compound  method  remark  Schottky barrier to the valence band [eV]
ScPd on 6H-SiC(0001)  ML-r2SCAN with HSE06 band edges  this method failed a lab check  1.77
NbPt$_2$/N-terminated diamond(110)  ML-r2SCAN with HSE06 band edges  this method failed a lab check  2.79
Nb$_3$Te$_4$/GaN(0001)  ML-r2SCAN with HSE06 band edges  this method failed a lab check  3.02
TiPt$_8$/AlGaN$_2$(10-10)  ML-r2SCAN with HSE06 band edges  this method failed a lab check  2.14
Ti$_3$AlC$_2$/O-terminated diamond(001)  ML-r2SCAN with HSE06 band edges  this method failed a lab check  1.98
La$_3$S$_4$/4H-SiC(000-1)  ML-r2SCAN with HSE06 band edges  this method failed a lab check  1.04
YB$_{12}$/InGaP$_2$(110)  ML-r2SCAN with HSE06 band edges  this method failed a lab check  1.13
HfGe/AlGaN$_2$(10-10)  ML-r2SCAN with HSE06 band edges  this method failed a lab check  2.63
CoAl/Si(001)  ML-r2SCAN with HSE06 band edges  this method failed a lab check  0.61
WSi2 on In2AsP(001)  ML-r2SCAN with HSE06 band edges  this method failed a lab check  0.76
Hf3Rh5 on Si(110), with segregated In  ML-r2SCAN with HSE06 band edges  this method failed a lab check  0.55
LaPd$_3$/AlGaN$_2$(000-1)  ML-r2SCAN with HSE06 band edges  this method failed a lab check  1.47
ZrRh$_3$/Si(111), with F segregated at the interface  ML-r2SCAN with HSE06 band edges  this method failed a lab check  0.51
ScB2 on H-terminated diamond(111)  ML-r2SCAN with HSE06 band edges  this method failed a lab check  0.75
Pd$_3$P/Si(110), with Ga segregated at the interface  ML-r2SCAN with HSE06 band edges  this method failed a lab check  0.48
PdCoO2 on Si(111)  ML-r2SCAN with HSE06 band edges  this method failed a lab check  0.75